Estimates, from a fitted model

Columns: ML-estimated tensile modulus [GPa]; ML-estimated Debye characteristic temperature [kelvins]; ML-estimated melting point [K]; ML-estimated room-temperature thermal conductivity [W/(m K)]; ML-estimated atomic volume [Å³/atom]
Hf2PC is 320 440 3100 27 15.0
Ti0.2744Zr0.0056Ta0.69V0.03C is 512 640 3500 29 10.8
Tl2W3O9 is 140 280 1300 9 14.3
neodymium pyrogermanate (Nd2Ge2O7) is 150 430 1700 2.2 13.3
Al6P is 100 460 970 34 18.2
In0.19Ge0.81 is 73 250 630 21 22
HfIrN is 350 350 2500 16 12.7
Ta0.77V0.23N is 509 570 2800 34 10.4
NbC0.1928Ge0.7712 is 250 420 2000 16 15.5
P4_12_12 Nb5Sn4 is 180 330 1800 6.1 19.7
ZnBiPt is 68 180 1000 22 21
Fm-3m Ir0.74Pd0.26 is 400 380 2200 120 14.2
Hf0.13Ti0.87 is 120 340 1800 17 18.2
HgInTe is 36 120 660 2.8 29
ScB2C2 is 270 830 2500 56 9.2
I4/mcm Rh2Ta is 250 310 2100 11 14.9